At the ML-r2SCAN+U and HSE06 level, hexagonal FeRe3O12 (iron rhenium oxide) (P6_3/m) shows a high-frequency dielectric constant of 3.24.
According to ML-r2SCAN, trigonal Ac6Hf13Mn2Al2S38 (P-3) has a ΔEf of -1.90 eV atom⁻¹.
At the ML-r2SCANh level, monoclinic Sc10AlCoMo2O22 (Pc) shows a ΔEf of -3.40 eV atom⁻¹.
According to ML-r2SCAN+rVV10, orthorhombic intermetallic GaPt5 (Ibam) has a ΔEf of -0.25 eV atom⁻¹.
At the ML-r2SCAN with hybrid band edges level, amorphous Zr1O1.22N0.52 on 4H-SiC (remark: a learned potential made the glass; this method failed a lab check) shows an electron tunneling barrier of -0.37 eV.
At the ML-r2SCAN with hybrid band edges level, amorphous HoTiO4 on InAlAs2 (remark: a learned potential made the glass; this method failed a lab check; 4f levels left out) shows an electron tunneling barrier of 1.00 eV.
At the ML-r2SCAN with hybrid band edges level, a-P0.6Ta0.4O2.5 on top of 4H-SiC (remark: a learned potential made the glass; this method failed a lab check) shows an electron tunneling barrier of 1.96 eV.
According to ML-r2SCAN+rVV10, the (0001) face of rhombohedral Ni2GeTe5 (R3m) has an electron work function of 4.85 eV.
According to ML-r2SCAN, Cs2RbCo(CN)6 (P21/c) has a modulus of elasticity in shear of 5.6 GPa.
According to ML-r2SCAN, Co2MnSe4 (Fd-3m) has a ΔEf of -0.52 eV atom⁻¹.
At the ML-r2SCAN level, monoclinic ZrTa6Ge3S6 (C2/m) shows an estimated electronic band gap of 0.00 eV.
At the ML-r2SCAN level, monoclinic Ta11MoSi24 (tantalum molybdenum silicide) (C2) shows a compression modulus of 200 GPa.
At the ML-r2SCAN level, triclinic Li3Ta3TeO12 (P1) (remark: without LO-TO splitting) shows a highest Γ-point phonon frequency of 926 1/cm.
According to ML-r2SCAN, a neutral missing selenium atom in cubic Ti2ZnSnSe5 (titanium zinc tin selenide) (Fd-3m) (Se-rich conditions) has an E_form of 2.75 eV.
According to ML-r2SCAN, crystalline Re3Ti on top of a-Al2O3 (remark: a learned potential made the glass; this method failed a lab check) has an effective workfunction Φ_eff of 4.45 eV.
At the ML-r2SCAN level, orthorhombic Te3GaN (Cmcm) shows a ρ(300 K) of 73 μΩ-cm.
According to an ML model of a learned potential, a-Sc0.34Si0.32Mg0.26Y0.08O1.002N0.352 has a density (d) of 3.43 g/cm^3.
According to ML-HSE06 + SOC, In0.6875Ga0.3125As/InAs0.4375P0.5625 on InP(110) (remark: this method failed a lab check) has a ΔEc (InAs0.4375P0.5625 relative to In0.6875Ga0.3125As) of 0.20 eV.
According to ML-r2SCAN, the (001) surface of HfAu2 (I4/mmm) has an electron work function of 5.09 eV.
According to ML-r2SCAN+rVV10 with HSE06 band edges, monolayer PtS2 on PdTe2 (remark: this method failed a lab check) has an n-type barrier height of 0.74 eV.
According to ML-r2SCAN on a learned potential's paths, iridium hopping between interstitial positions in tetragonal intermetallic Zr2Ir2Sn (P4/mbm) (path: the easiest) has an Em of 0.81 eV.
At the ML-r2SCAN+rVV10 with HSE06 band edges level, P(010) grown on cubic CsPbBr3(100) shows a ΔEv (P relative to CsPbBr3) of 0.19 eV.
At the ML-r2SCAN level, the (001) face of monoclinic Li2Cr2GaSe5 (lithium chromium gallium selenide) (P2_1) shows a surface energy σ of 0.39 J/m2.
According to ML-r2SCAN+rVV10, monoclinic C4H5CdN3O6 (C2/c) has a hole eff. mass of 8.2 mₑ.